Machine-learning estimates for possibly hypothetical materials (not calculations).

When Rb3Li2Y12Te2S15 (R-3, rhombohedral) is calculated with ML-r2SCAN, the elastic constant (C44) is 33 GPa.
We ran ML-r2SCAN on MgPt6P4 (P-6m2) and found that its interband ε2 (5 eV) is 10.
We ran ML-r2SCAN on Cs2SeO4 (Pnma) and found that its highest polar longitudinal frequency is 888 cm-1.
We ran ML-r2SCAN on Mg2Ag5Ir4 (P2/m) and found that its reflectance (450 nm) is 58 %.
When Ca2MgSi (R3m, rhombohedral) is calculated with ML-r2SCAN+rVV10, the absorption of a small sphere in water (400 to 700 nm) is 22 μm²/μm³.
We ran ML-r2SCAN on Ba3Rh4Sn4 (Immm) and found that its interband ε2 (2 eV) is 15.
We ran ML-r2SCAN+rVV10 with HSE06 band edges on the Sb2Te2Se (0001) (R-3m)/AlInN2 (100) (Pmc21) [wurtzite (11-20)] heterointerface and found that its conduction offset (film less substrate) is -1.5 eV.
We ran ML-r2SCAN on Sr3Br3Se (R-3, rhombohedral) and found that its hole mass (in the ab plane) is 3 m_e.